Surrogate-model predictions

With estimated r²SCAN+rVV10, we obtain for P-31c Ti3O(0001) on P63/mmc CuS(0001) a work of separation of 5.09 J/m².

Calculations on titanium(10-11) [P6_3/mmc]/zinc metavanadate (10-1) [C2/m] with estimated r²SCAN+rVV10 (remark: this method failed a lab check: work of separation) yield a work of separation of 5.2 J/m².

Calculations on niobium(110) [Im-3m]/cesium dichloroiodide (01-12) [R-3m] with estimated r²SCAN+rVV10 (remark: this method failed a lab check: work of separation) yield a work of separation of 2.64 J/m².

With estimated r²SCAN+rVV10, we obtain for calcium telluride (100) [Fm-3m]/calcium selenide (100) [Fm-3m] a work of separation of 0.33 J/m².

With estimated r²SCAN+rVV10, we obtain for diyttrium carbide (0001) [R-3m]/tantalum diboride (0001) [P6/mmm] a work of separation of 4.08 J/m².

Calculations on tantalum nitride (100) [Fm-3m]/Ba2BiSbO6(01-12) [R-3] with estimated r²SCAN+rVV10 (remark: this method failed a lab check: work of separation) yield a work of separation of 1.09 J/m².

Calculations on Cmcm YSi(111) on Fm-3m Co2FeGa(111) with estimated r²SCAN+rVV10 yield a work of separation of 3.56 J/m².

With estimated r²SCAN+rVV10, we obtain for iridium monosilicide (011) [Pnma]/barium metasilicate (001) [P2_12_12_1] (remark: this method failed a lab check: work of separation) a work of separation of 1.45 J/m².

With estimated r²SCAN+rVV10, we obtain for Tl(0001) on N-ended Ti3AlN(001) (antiperovskite structure) (remark: this method has passed no lab check, and failed one on pairs that react) a work of separation of 1.23 J/m².

With estimated r²SCAN+rVV10, we obtain for scandium monotelluride (10-10) [P6_3/mmc]/lithium antimonide (111) [Fm-3m] (remark: this method failed a lab check: work of separation) a work of separation of 0.32 J/m².

Calculations on I41/amd TbVO4(110) on Pnnm RuAs2(010) with estimated r²SCAN+rVV10 yield a work of separation of 0.95 J/m².

With estimated r²SCAN+rVV10, we obtain for Pm-3m LuMg(110) on Pn-3m Cu2O(110) (remark: this method failed a lab check: work of separation) a work of separation of 2.94 J/m².

With estimated r²SCAN+rVV10, we obtain for nickel disilicide (111) covered by indium(101) (remark: this method has passed no lab check, and failed one on pairs that react) a work of separation of 1.39 J/m².

Calculations on ErMg(100) [Pm-3m]/SrPd2(110) [Fd-3m] with estimated r²SCAN+rVV10 yield a work of separation of 3.04 J/m².

With estimated r²SCAN+rVV10, we obtain for trinickel diselenide (11-20) [R32]/InGaP2(001) [P-4m2] [zincblende (100)] (remark: this method failed a lab check: work of separation) a work of separation of 2.36 J/m².

With estimated r²SCAN+rVV10, we obtain for zinc metatitanate (10−14) covered by strontium(001) (remark: this method failed a lab check: a work of adhesion's change between two substrates) a work of separation of 1.49 J/m².

With estimated r²SCAN+rVV10, we obtain for CoPt(001) [P4/mmm]/HoHg(100) [Pm-3m] a work of separation of 4.26 J/m².

Calculations on molybdenum trioxide (100) covered by lanthanum(111) with estimated r²SCAN+rVV10 (remark: this method failed a lab check: a work of adhesion's change between two substrates) yield a work of separation of 4.78 J/m².

Calculations on LaPb3(110) [Pm-3m]/TaNi3(001) [Pmmn] with estimated r²SCAN+rVV10 yield a work of separation of 2.54 J/m².

With estimated r²SCAN+rVV10, we obtain for chrome carbide (001) [Pnma]/HfIr3(110) [Pm-3m] a work of separation of 5.37 J/m².

Calculations on AuSn(10-11) [P6_3/mmc]/iridium oxide (110) [P4_2/mnm] with estimated r²SCAN+rVV10 yield a work of separation of 2.28 J/m².

Calculations on tetrapalladium sulfide (100) [P-42_1c]/bismuth metasilicate (100) [Cmc2_1] with estimated r²SCAN+rVV10 (remark: this method failed a lab check: work of separation) yield a work of separation of 1.68 J/m².

With estimated r²SCAN+rVV10, we obtain for YGa2(11-20) [P6/mmm]/zirconium dodecaboride (110) [Fm-3m] a work of separation of 2.92 J/m².

With estimated r²SCAN+rVV10, we obtain for rubidium auride oxide (100) [Pm-3m]/silver tetrafluoroaurate (100) [I4/mcm] a work of separation of 1.3 J/m².